At the ML-r2SCAN+rVV10 level, Mo(110) deposited on rutile-type OsO2(110) (remark: this method failed a lab check) shows an ideal work of separation of 3.94 J m-2.
According to ML-DFT-r2SCAN, orthorhombic Y3Zn9Mg2 in Immm has an unscreened plasma frequency of 3.99 eV.
At the ML-r2SCAN+rVV10 with HSE06 band edges level, I4/mmm VNi3(101) on P4mm PbTiO3(100) (remark: this method failed a lab check) shows an n-type Schottky barrier of 0.34 eV.
At the ML-DFT-r2SCAN level, AgGeO(AsO4) in C2/c (at 300 K) shows an isotopically pure κ_ph of 3.6 W/m·K.
At the ML-DFT-r2SCAN level, tetragonal TbThPd(001) surface in P42/mcm shows a surface energy σ of 1.06 J m-2.
According to ML-DFT-r2SCAN, a dilute Nb solute in Ti in P6/mmm has a heat of solution with respect to the pure elemental solute of 0.39 eV.
At the ML-DFT-r2SCAN level, orthorhombic VP2S7 in Fdd2 shows a bulk modulus B of 15.0 GPa.
According to ML-DFT-r2SCAN, BaSi/CdS(000-1) has a γ_int of -2.06 J m-2.